Approximate values from a learned model for known or invented materials:

formula & symmetry & functional & energy width ΔE of the hyperbolic window [eV] \\
\hline
orthorhombic La2Pd4AuSi3 & Pmm2, #25 & ML-DFT (r2SCAN) & 0.000 \\
DyPd3P2 & P6/mmm & ML-DFT (r2SCAN) & 0.000 \\
tetragonal Hf8Zr4InGe3Bi2 & P4/mcc, #124 & ML-DFT (r2SCAN) & 0.000 \\
orthorhombic CrNiCoIr & C2221, #20 & ML-DFT (r2SCAN) & 0.000 \\
tetragonal PbHf2O2 & I4/mmm, #139 & ML-DFT (r2SCAN) & 0.399 \\
trigonal Y3LaAl8 & P3m1, #156 & ML-DFT (r2SCAN) & 0.000 \\
rhombohedral Mn4RhPd2Au & R-3m, #166 & ML-DFT (r2SCAN) & 0.000 \\
monoclinic Mn6InFeNi12 & Pm, #6 & ML-DFT (r2SCAN) & 0.000 \\
trigonal BiRhTiO6 & P312, #149 & ML-DFT (r2SCAN) & 0.000 \\
trigonal Y4U2Al3Cu2Ir2 & P3m1, #156 & ML-DFT (r2SCAN) & 0.000 \\
Ca3Mn5Be2Ag5P5 & P42/mmc & ML-DFT (r2SCAN) & 0.000 \\
rhombohedral ZnGeRu2 & R-3m, #166 & ML-DFT (r2SCAN) & 0.000 \\
tetragonal ThAu2Si2 & I4/mmm, #139 & ML-DFT (r2SCAN) & 0.000 \\
hexagonal Zr4AlGe2P & P-6m2, #187 & ML-DFT (r2SCAN) & 0.000 \\
hexagonal Cu2As3 & P63/mmc, #194 & ML-DFT (r2SCAN) & 0.000 \\
tetragonal Ta2CrMn8Al & P4mm, #99 & ML-DFT (r2SCAN) & 0.000 \\
tetragonal Ra2CaTe2 & P4/mbm, #127 & ML-r2SCAN+rVV10 & 0.000 \\
PrTi2RuPt2 & R3m & ML-DFT (r2SCAN) & 0.000 \\
orthorhombic Sr8MgGa10Ag4 & Immm, #71 & ML-DFT (r2SCAN) & 0.000 \\
tetragonal Ta3Ru2 & P4/nmm, #129 & ML-DFT (r2SCAN) & 0.000 \\
trigonal CaY2Au3 & P-3m1, #164 & ML-DFT (r2SCAN) & 0.000 \\
hexagonal HfTa2B6 & P6/mmm, #191 & ML-DFT (r2SCAN) & 0.000 \\
hexagonal BaPtCuSi & P-6m2, #187 & ML-DFT (r2SCAN) & 0.403 \\
tetragonal ScAu2Zn2 & I4/mmm, #139 & ML-DFT (r2SCAN) & 0.000 \\